C₄H₄Bi₂N₂ (space group P-1, #2), interchange of one N atom and one Bi atom, charge: 0 by ML-r2SCAN+rVV10 → energy to exchange two nearby atoms 3.63 eV
melt-quenched amorphous ZnGaAlZrOx (Zn:Ga:Al:Zr = 53:24:18:5) by ML-r²SCAN (remark: a learned potential made the glass) → static dielectric constant 12.0
scheelite-type ZrGeO₄, point defect Zrᵢ by ML-r2SCAN with HSE06 band edges (remark: further charges may be stable) → transition level above valence band (+1/0) 4.53 eV
melt-quenched amorphous Y-Si-Zr-O-N (cation ratio Y:Si:Zr = 57:33:10, N/(N+O) = 0.05) by ML-r2SCAN+rVV10 (remark: a learned potential made the glass) → formation energy -3.46 eV/atom
Tl (0001) in contact with Mo-terminated Mo₂B (001) by ML-r2SCAN+rVV10 (remark: this method failed a lab check) → work of separation 2.30 J/m²
CGe₂O₆ (space group P4₂/mnm, #136) by ML-r²SCAN → electronic permittivity 3.89
Cu₅SbGe₆ (space group C2/m, #12) by ML-r2SCAN+rVV10 → plasma frequency 6.64 eV
melt-quenched amorphous TaTeOx (Ta:Te = 71:29) by ML-r2SCAN+rVV10 (remark: a learned potential made the glass) → formation energy -2.52 eV/atom
Tm₂O₂(CN₂) (space group P-3m1, #164) by ML-r2SCANh → static dielectric constant 10.3
Ti₂AlGe (space group P6₃/mmc, #194), (0001) facet by ML-RPBE → adsorption energy of H by RPBE -1.17 eV
silver containing dissolved oxygen at 550 kelvin by ML-r²SCAN → free energy of segregation to grain boundaries -0.37 eV
MgRuSe4 (space group Pna21), (120) surface by ML-r²SCAN → surface energy 0.65 J/m2
melt-quenched amorphous Ge–As–Se (37 at.% Ge, 13 at.% As and 50 at.% Se) by ML-r2SCAN+rVV10 (remark: a learned potential made the glass) → Young's modulus 25.1 GPa
Pd (111) in contact with TeO₂ (100) by ML-r2SCAN+rVV10 (remark: this method failed a lab check) → work of separation 0.84 J/m²
ZrGeSbIrSe6 (space group P1), (-111) surface by ML-r2SCAN+rVV10 → ionization energy 5.21 eV
melt-quenched amorphous HfNbWOx (Hf:Nb:W = 59:20:21) by ML-r²SCAN (remark: a learned potential made the glass) → static dielectric constant 16.3